Surrogate-model predictions

[ML-predicted HSE06] α-Al2O3 (space group R-3c, rhombohedral), complex formed by the vanadium interstitial and the hydrogen interstitial: binding energy (positive = bound) for neutral pair from neutral constituents = 3.2 eV